ML-r2SCAN+rVV10 gives the (310) surface of La15Nb2In6Se8S2 in Cmce a work function of 3.05 eV.